Machine-learning estimates, not calculations

1. D88 Ti5Si3(0001) on fluorite-type NiSi2(111): surrogate r2SCAN+rVV10 interfacial work of separation 3.2 J/m2
2. δ-UO3(100) on cubic MgS(100): surrogate r2SCAN+rVV10 interfacial work of separation 0.6 J/m2
3. cubic ScPt(110) on D8m V5Si3(110): surrogate r2SCAN+rVV10 interfacial work of separation 3.1 J/m2
4. Fd-3m PrPt2(110) on R-3c LaAlO3(01-12): surrogate r2SCAN+rVV10 (remark: this method failed a lab check: work of separation) interfacial work of separation 2.1 J/m2
5. Ag(111) on Co-ended CoSi(111) (FeSi structure): surrogate r2SCAN+rVV10 (remark: this method has passed no lab check, and failed one on pairs that react) interfacial work of separation 2.1 J/m2
6. orthorhombic Zr3AlN(001) on orthorhombic SrGa2Te4(010): surrogate r2SCAN+rVV10 (remark: this method failed a lab check: work of separation) interfacial work of separation 1.5 J/m2
7. rhombohedral NaInS2(10-11) on trigonal Pr2O3(0001): surrogate r2SCAN+rVV10 interfacial work of separation 0.7 J/m2
8. CsCl-type SmRh(100) on cubic MgTe2(100): surrogate r2SCAN+rVV10 (remark: this method failed a lab check: work of separation) interfacial work of separation 2.4 J/m2